Estimates for ideal, clean interfaces

Within ML-predicted r²SCAN+rVV10, a film of Pm3̄m VRh₃(100) on Pnma SrRuO₃(010) is found to have a work of separation of 4.69 J/m².
Within ML-predicted r²SCAN+rVV10, a film of Im3̄m Cr(100) on R3̄ Ba₂BiSbO₆(101̄4) (remark: this method failed a lab check: work of separation) is found to have a work of separation of 2.23 J/m².
Within ML-predicted r²SCAN+rVV10, a film of Fm3̄m Au(110) on P6/mmm YB₂(112̄0) is found to have a work of separation of 3.06 J/m².
Pnnm CrB4(001) on P4/mmm MnPt(101) was studied in ML-predicted r²SCAN+rVV10, where its work of separation equals 3.83 J/m².
P-3m1 Ag2F(10-10) on Fm-3m Co2MnSn(100) was studied in ML-predicted r²SCAN+rVV10, where its work of separation equals 2.61 J/m².
a film of P4/mbm Hf₃Ge₂(110) on R3̄m KLaO₂(0001) was studied in ML-predicted r²SCAN+rVV10 (remark: this method failed a lab check: work of separation), where its work of separation equals 0.42 J/m².
Within ML-predicted r²SCAN+rVV10, a film of Cmcm ZrGe₂(021) on I4̄2d CuInS₂(110) (remark: this method failed a lab check: work of separation) is found to have a work of separation of 0.89 J/m².
Within ML-predicted r²SCAN+rVV10, Im-3m Nb(100) on Pm-3m NdZn(100) is found to have a work of separation of 3.01 J/m².